Neural-network predictions for possibly hypothetical materials (not simulated directly)

Task: estimate the ML-r2SCAN+rVV10 with HSE06 band edges result for a S-site vacancy (V_S) in AgMg2DyS4 in Immm, No. 71 (in the growth that favours it most) (remark: further charges may be stable).
Answer: formation energy E_f of the defect with charge +2 for a Fermi level at the top of the valence band 0.64 eV

Q: What does ML-r2SCAN+rVV10 with HSE06 band edges give for substitutional Ru on the Sn site (Ru_Sn) in Ca5Sn2As6 in Pbam, No. 55 (in the growth that favours it most) (remark: further charges may be stable)?
A: The formation energy E_f of the defect with charge +2 for a Fermi level at the top of the valence band is 1.55 eV.